Machine-learning estimates for possibly hypothetical materials (not simulated directly):

ML-r²SCAN gives a neutral vacant N site in Hf5MoN6 (C2/m) (N-rich growth conditions) a formation energy E_f of 2.31 eV. ML-r²SCAN gives La5Al2Ir2 (Cmce) a plasma frequency of 2.12 eV. ML-r2SCAN+U+rVV10 gives KMgNiAtO6(0001) surface (P312) an ionization potential of 4.30 eV. ML-HSE06 predicts that SiGeS3 (C2) has an ε_∞ of 5.48. ML-HSE06 gives GdAl23PbSi5O48 (P1) an estimated bandgap energy of 3.72 eV. ML-r2SCAN+U gives Na2Li5Fe4MoO12 (P1) a heat of formation of -1.95 eV per atom. ML-r²SCAN predicts that ErCuGe (P63mc) has a ρ(300 K) of 32.0 μΩ cm. ML-r2SCAN+rVV10 with HSE06 band edges gives Zn(0001) on ZnWO4(010) (wolframite structure) a Φ_Bn of 0.51 eV.